Approximate values from a learned model for materials that may not exist (not calculations)

With ML-r2SCAN+rVV10, we obtain for a Pd(111)/RuO2(110) stack (remark: this method failed a lab check) a min(W_sep, 2γ_metal) of 1.91 J/m^2.
With ML-r2SCAN+rVV10, we obtain for TiAl(101) on SrO-ended SrTiO3(001) (cubic perovskite structure) (remark: this method failed a lab check) a min(W_sep, 2γ_metal) of 1.15 J/m^2.
Calculations on a K(110)/LaScO3(001) stack with ML-r2SCAN+rVV10 (remark: this method failed a lab check) yield a min(W_sep, 2γ_metal) of 0.253 J/m^2.
Calculations on Ga(010) on CdF2(110) (fluorite structure) with ML-r2SCAN+rVV10 (remark: this method failed a lab check) yield a min(W_sep, 2γ_metal) of 1.01 J/m^2.
Calculations on an Al3Sc(111)/O-terminated PdCoO2(0001) stack with ML-r2SCAN+rVV10 (remark: this method failed a lab check) yield a min(W_sep, 2γ_metal) of 3.07 J/m^2.
With ML-r2SCAN+rVV10, we obtain for a Be(0001)/B-terminated MoB2(0001) stack (remark: this method failed a lab check) a min(W_sep, 2γ_metal) of 2.96 J/m^2.
With ML-r2SCAN+rVV10, we obtain for Ir(111) on BiOCl(001) (matlockite structure) (remark: this method failed a lab check) a min(W_sep, 2γ_metal) of 0.469 J/m^2.
Calculations on a Pt3Sn(111)/LiTaO3(11−20) stack with ML-r2SCAN+rVV10 (remark: this method failed a lab check) yield a min(W_sep, 2γ_metal) of 1.07 J/m^2.